LaGa(PO₄)₂ (P3̄) was studied in ML-r2SCAN shifted to the HSE06 gap + SOC, where its static electronic birefringence equals 0.0185. MoOS (P1̄) was studied in ML-r2SCAN+rVV10 shifted to the HSE06 gap, where its static electronic birefringence equals 0.76. Cs₃AsTe₃ (P2₁/m) was studied in ML-r2SCAN+rVV10 shifted to the HSE06 gap, where its static electronic birefringence equals 0.29. Within ML-r2SCAN shifted to the HSE06 gap, In₃IrPbAu₂O₁₀ (P2₁/c) is found to have a static electronic birefringence of 0.52. Ra₂IClF₂ (P1̄) was studied in ML-r2SCAN shifted to the HSE06 gap + SOC, where its static electronic birefringence equals 0.0176. V₂SeFe₃(PO₄)₆ (P2₁2₁2₁) was studied in ML-r2SCAN+U shifted to the HSE06 gap, where its static electronic birefringence equals 0.045. Within ML-r2SCAN shifted to the HSE06 gap, AlMoSbO6 (P-31c) is found to have a static electronic birefringence of 0.067. Li₄LaSbO₆ (C2) was studied in ML-r2SCAN shifted to the HSE06 gap, where its static electronic birefringence equals 0.041. TlAlV2O8 (C2/m) was studied in ML-r2SCAN shifted to the HSE06 gap, where its static electronic birefringence equals 0.110. B₆H₁₅Cl₃O₃P₃ (P1̄) was studied in ML-r2SCAN+rVV10 shifted to the HSE06 gap, where its static electronic birefringence equals 0.110. Within ML-r2SCAN shifted to the HSE06 gap, TlBi₇Ga₁₆O₃₆ (Pm) is found to have a static electronic birefringence of 0.040. BiAcSe₂S (I4mm) was studied in ML-r2SCAN shifted to the HSE06 gap, where its static electronic birefringence equals 0.37. Rb₁₂Cu₃P₈IrAu₃ (C2/m) was studied in ML-r2SCAN+rVV10 shifted to the HSE06 gap, where its static electronic birefringence equals 0.57. TlSr₂GaO₅ (Cmc2₁) was studied in ML-r2SCAN+U shifted to the HSE06 gap, where its static electronic birefringence equals 0.064. Tl₂Co₂PaO₆ (P2₁/m) was studied in ML-r2SCAN+U shifted to the HSE06 gap, where its static electronic birefringence equals 0.113. indium oxyiodide (InOI) (C2/m) was studied in ML-r2SCAN+rVV10 shifted to the HSE06 gap, where its static electronic birefringence equals 0.148. Within ML-r2SCAN+rVV10 shifted to the HSE06 gap, Na10Ag2As6P (Ima2) is found to have a static electronic birefringence of 0.65. Sr₃CoON₂ (P4/mmm) was studied in ML-r2SCAN shifted to the HSE06 gap, where its static electronic birefringence equals 0.224. LaNpTe₃P₃S₉ (Cc) was studied in ML-r2SCAN shifted to the HSE06 gap, where its static electronic birefringence equals 0.183. Within ML-r2SCAN+rVV10 shifted to the HSE06 gap, Fr2Ca2BiSb (P4mm) is found to have a static electronic birefringence of 0.0172. Li₃In₁₇Te₃S₂₃ (Cc) was studied in ML-r2SCAN+rVV10 shifted to the HSE06 gap, where its static electronic birefringence equals 0.054. Li₂AgBiBr₆ (R3) was studied in ML-r2SCAN+rVV10 shifted to the HSE06 gap, where its static electronic birefringence equals 0.0221. Within ML-r2SCAN shifted to the HSE06 gap, K₂ZnBr₂F₂ (I4/mmm) is found to have a static electronic birefringence of 0.083. Tl₂YInCl₆ (R3) was studied in ML-r2SCAN+rVV10 shifted to the HSE06 gap, where its static electronic birefringence equals 0.032. Cs₃NaCu₂P₂ (Pm) was studied in ML-r2SCAN+rVV10 shifted to the HSE06 gap, where its static electronic birefringence equals 0.36. Within ML-r2SCAN+U shifted to the HSE06 gap, CaInO₂(O₂) (P1̄) is found to have a static electronic birefringence of 0.163. Within ML-r2SCAN shifted to the HSE06 gap, Sr₂LaVO₆ (Pmm2) is found to have a static electronic birefringence of 0.039. Within ML-r2SCAN shifted to the HSE06 gap, Na₂CuF₄ (Cmmm) is found to have a static electronic birefringence of 0.051. Within ML-r2SCAN+rVV10 shifted to the HSE06 gap, RbLi₂AsBr₆ (R3̄) is found to have a static electronic birefringence of 0.041. CsK₂IrCl₆ (C2/c) was studied in ML-r2SCAN shifted to the HSE06 gap + SOC, where its static electronic birefringence equals 0.0151. Sc2Sn2O5S2 (Cmce) was studied in ML-r2SCAN shifted to the HSE06 gap, where its static electronic birefringence equals 0.058. CsBaSb (Pnma) was studied in ML-r2SCAN+rVV10 shifted to the HSE06 gap, where its static electronic birefringence equals 0.058.